crystal  symmetry  functional  result
Fm-3m ThO2(111)/Fm-3m Cs2SnCl6(111)  -  ML-r2SCAN+rVV10  interface dipole 0.72 eV
MoTiGa2O8  I-4, tetragonal  ML-r2SCAN shifted to the HSE06 gap  birefringence at 589 nm 0.125
AuPbZn4Mn5Sc  P4/mmm, tetragonal  ML-r2SCAN meta-GGA  longitudinal sound speed 3.98 km/s
SrP2N4  R-3, rhombohedral  ML-r2SCAN meta-GGA  bulk over shear modulus 1.91